Estimates from a network trained on simulations for real and hypothetical materials (not simulated directly):

- MgSiO3 (magnesium metasilicate) in Cmcm, #63: ML-HSE predicted band gap 7.06 eV
- VHgNaO4 in P-42_1m, #113: ML-r2SCAN+U shear modulus 16.9 GPa
- GaN covered by Mg0.9Ti0.1O1.1: ML-r2SCAN with hybrid band edges (remark: a learned potential made the glass; this method failed a lab check) electron barrier 1.26 eV
- Mg5P2Te2 in P4/m, #83: ML-r2SCAN+rVV10 formation energy -0.84 eV/atom
- film of AuIn2 on Si(100): ML-r²SCAN interface energy 0.89 J/m²
- Cu3Au(111) on PtSi(111) (MnP structure): ML-r2SCAN+rVV10 (remark: this method failed a lab check) work of separation 2.63 J/m²
- LiV2Tc3 in P4/nmm: ML-r²SCAN predicted band gap 0.00 eV
- film of P6/mmm YSi2(10-10) on C2/m MgV2O6(10-1): ML-r2SCAN+rVV10 (remark: this method failed a lab check) work of separation 0.87 J/m²
- Rh8CrTi2Zr7 in I-4m2, #119, Zr vacancy (V_Zr) diffusion, path: the easiest: ML-r2SCAN on a learned potential's paths migration barrier 1.09 eV
- amorphous Si-Ca-B-W-O (cation ratio Si:Ca:B:W = 53:22:19:6): ML-r2SCAN+rVV10 (remark: a learned potential made the glass) formation energy -2.93 eV/atom
- film of EuSi2 on AlN(10-10): ML-r²SCAN interface energy 1.67 J/m²
- film of V3Pt on AlSb(001): ML-r2SCAN with HSE06 band edges (remark: this method failed a lab check) electron barrier 1.10 eV
- RhPb2 on c-BN(110): ML-r2SCAN with HSE06 band edges (remark: this method failed a lab check) electron barrier 2.17 eV
- body-centered tetragonal indium metal, single iron impurity atom: ML-r²SCAN heat of solution from its element 1.42 eV
- PbI2 monolayer/Mg(10-10) interface: ML-r2SCAN+rVV10 with HSE06 band edges (remark: this method failed a lab check) electron barrier -0.40 eV
- GaN covered by Mg0.9Ge0.1O1.1: ML-r2SCAN with hybrid band edges (remark: a learned potential made the glass; this method failed a lab check) electron barrier 0.95 eV
- junction between CdTe0.375S0.625 and Zn0.5Mg0.5Se0.125Te0.875 on GaSb(001): ML-HSE06 with spin–orbit coupling (remark: this method failed a lab check) hole barrier from the first layer into the second -0.12 eV
- bilayer LaGeI: ML-r2SCAN+rVV10 (remark: this method failed a lab check) work of separation 0.230 J/m²
- PdFeB2 in Pmc2_1, #26: ML-r²SCAN shear modulus 103 GPa
- film of Pm-3m TbZn(111) on I4/mmm WSi2(110): ML-r2SCAN+rVV10 (remark: this method failed a lab check) work of separation 3.06 J/m²
- GaN covered by Si0.8Be0.2O1.8: ML-r2SCAN with hybrid band edges (remark: a learned potential made the glass; this method failed a lab check) electron barrier 4.10 eV
- F-43m InP(100) on a P6_3/mmc WSe2(0001) substrate: ML-r2SCAN+rVV10 with HSE06 band edges valence offset (film less substrate) 0.39 eV
- amorphous Si28.3Al10.5O39.2N22: ML-r²SCAN (remark: a learned potential made the glass) formation energy -2.20 eV/atom
- Ca8Gd8Cu7AgS24 in P-4m2, at 300 K: ML-r²SCAN isotopically pure lattice thermal conductivity 1.49 W/(m K)